Task: estimate the ML-r2SCAN meta-GGA result for La14Ga21Cu2Rh27 in R-3m.
Answer: lowest unscreened intraband plasma energy over electric-field directions 2.06 eV

Task: estimate the ML-r2SCAN meta-GGA result for As5Au3Nb10O3 in Pmna, #53.
Answer: phonon free energy Fph(600 K) -132 meV atom⁻¹

Task: estimate the ML-r2SCAN meta-GGA result for K2ScZnGa2Pd2 in P-3m1.
Answer: colour parameter L* 74.9

Q: What does ML-r2SCAN+rVV10 give for RbKHfS3 in C2/c?
A: The estimated smallest direct gap is 2.64 eV.